Surrogate-model predictions

When a cubic Pd(100)/monoclinic ZnWO₄(110) stack is calculated with ML-predicted r2SCAN+rVV10 (remark: this method failed a lab check: work of separation), the work of separation W_sep is 1.39 J/m².
We ran ML-predicted r2SCAN+rVV10 on a tetragonal Zr₃Te(110)/orthorhombic CrB(010) stack and found that its work of separation W_sep is 4.82 J/m².
When Na(110) on MgWO4(−111) (wolframite structure) is calculated with ML-predicted r2SCAN+rVV10 (remark: this method failed a lab check: a work of adhesion's change between two substrates), the work of separation W_sep is 0.8 J/m².
When a W(110) [Im3̄m]/hexagonal Ti(0001) stack is calculated with ML-predicted r2SCAN+rVV10, the work of separation W_sep is 5.82 J/m².
We ran ML-predicted r2SCAN+rVV10 on a tetragonal CaHBr(001)/tetragonal SnO(001) stack and found that its work of separation W_sep is 0.29 J/m².
We ran ML-predicted r2SCAN+rVV10 on ScPO₄(100) (zircon type) covered by Pd(111) (remark: this method failed a lab check: a work of adhesion's change between two substrates) and found that its work of separation W_sep is 0.83 J/m².
When P63/mmc NiAs(10-10) on Pmc21 AlGaN2(100) [wurtzite (11-20)] is calculated with ML-predicted r2SCAN+rVV10 (remark: this method failed a lab check: work of separation), the work of separation W_sep is 1.07 J/m².
We ran ML-predicted r2SCAN+rVV10 on a cubic Mo(111)/hexagonal WB₂(0001) stack and found that its work of separation W_sep is 4.88 J/m².
When an orthorhombic P(010)/orthorhombic NdRhO₃(100) stack is calculated with ML-predicted r2SCAN+rVV10, the work of separation W_sep is 0.97 J/m².
We ran ML-predicted r2SCAN+rVV10 on I-4 Ni3P(110) on P42/mnm V8N(110) and found that its work of separation W_sep is 4.54 J/m².
When a rhombohedral AlF₃(112̄0)/rhombohedral GeTe(112̄0) stack is calculated with ML-predicted r2SCAN+rVV10, the work of separation W_sep is 0.3 J/m².
When a W(100) [Im3̄m]/orthorhombic SrHfO₃(101) stack is calculated with ML-predicted r2SCAN+rVV10 (remark: this method failed a lab check: work of separation), the work of separation W_sep is 2.15 J/m².
When a tetragonal CdZnTe₂(112) [zincblende (110)]/cubic Ar(111) stack is calculated with ML-predicted r2SCAN+rVV10, the work of separation W_sep is 0.13 J/m².
When an orthorhombic CaSO₄(100)/cubic HoNiSb(110) stack is calculated with ML-predicted r2SCAN+rVV10, the work of separation W_sep is 0.93 J/m².
We ran ML-predicted r2SCAN+rVV10 on a cubic ZrRu(110)/orthorhombic Co₂Si(100) stack and found that its work of separation W_sep is 4.45 J/m².
We ran ML-predicted r2SCAN+rVV10 on a tetragonal Gd₂BiO₂(103)/orthorhombic BaSiO₃(001) stack (remark: this method failed a lab check: work of separation) and found that its work of separation W_sep is 1.1 J/m².
We ran ML-predicted r2SCAN+rVV10 on F-43m ZnS(100) on Cmcm La3TaO7(100) and found that its work of separation W_sep is 1.66 J/m².
When an orthorhombic AuSn₄(010)/cubic LaPd₃(100) stack is calculated with ML-predicted r2SCAN+rVV10, the work of separation W_sep is 2.78 J/m².
When a rhombohedral PdCoO₂(0001)/orthorhombic HfSi(001) stack is calculated with ML-predicted r2SCAN+rVV10, the work of separation W_sep is 4.85 J/m².
When Fm-3m NaBr(100) on I4/mmm Na2HgO2(001) is calculated with ML-predicted r2SCAN+rVV10, the work of separation W_sep is 0.25 J/m².
We ran ML-predicted r2SCAN+rVV10 on a tetragonal BaO₂(001)/tetragonal ZnGeP₂(100) stack and found that its work of separation W_sep is 1.93 J/m².
When I-42d ZnSnP2(110) on Fddd Sc2Se3(001) is calculated with ML-predicted r2SCAN+rVV10, the work of separation W_sep is 1.18 J/m².
We ran ML-predicted r2SCAN+rVV10 on a hexagonal Lu(0001)/hexagonal Ho(101̄1) stack and found that its work of separation W_sep is 2.42 J/m².
We ran ML-predicted r2SCAN+rVV10 on Pm-3n V3Sn(110) on Im-3m V(110) and found that its work of separation W_sep is 5.16 J/m².